Formula; Symmetry; Method; Result
WC4O4Br6; P-1, triclinic; ML-r²SCAN+U+rVV10; estimated energy gap 1.78 eV
PbZr3O8; P3221, trigonal; ML-r²SCAN, averaged at 300 K, over all directions; avg. m_h* 4.3 m0